Estimates for ideal, clean interfaces

surrogate r2SCAN+rVV10 predicts that TaO₂(110) (P4₂/mnm) with a Nb₃Au(100) (Pm3̄n) overlayer has a work of separation of 2.59 J/m2. surrogate r2SCAN+rVV10 gives HfN(100) (Fm3̄m) with an AuSn₄(010) (Ccce) overlayer a work of separation of 1.63 J/m2. surrogate r2SCAN+rVV10 gives SiO₂(110) (I4̄2d) with a HfO₂(100) (Pca2₁) overlayer a work of separation of 2.97 J/m2. surrogate r2SCAN+rVV10 gives Ca₂AsI(101̄4) (R3̄m) with a TiCoSb(110) (F4̄3m) overlayer a work of separation of 0.95 J/m2. surrogate r2SCAN+rVV10 gives BaSnF₆(011̄2) (R3̄) with a Cu₆Sn₅(100) (C2/c) overlayer (remark: this method failed a lab check: work of separation) a work of separation of 0.59 J/m2. surrogate r2SCAN+rVV10 predicts that CuGaS₂(110) (I4̄2d) with a GaSb(110) (F4̄3m) overlayer has a work of separation of 0.53 J/m2. surrogate r2SCAN+rVV10 predicts that F-43m YNiSb(110) on Pnnm RuSb2(110) has a work of separation of 1.86 J/m2. surrogate r2SCAN+rVV10 predicts that C2/c Pd5B2(100) on Pnma NiGe(001) has a work of separation of 3.07 J/m2. surrogate r2SCAN+rVV10 predicts that FeSi(110) (P2₁3) with a LiB₃O₅(100) (Pna2₁) overlayer has a work of separation of 0.81 J/m2. surrogate r2SCAN+rVV10 gives ScAuSn(100) (F4̄3m) with an Au(100) (Fm3̄m) overlayer (remark: this method failed a lab check: work of separation) a work of separation of 2.46 J/m2. surrogate r2SCAN+rVV10 predicts that TiTe₂(0001) (P3̄m1) with an YAg(110) (Pm3̄m) overlayer has a work of separation of 1.57 J/m2. surrogate r2SCAN+rVV10 gives P63/mmc Ru(10-11) on P-31m Ta2N(0001) a work of separation of 6.91 J/m2.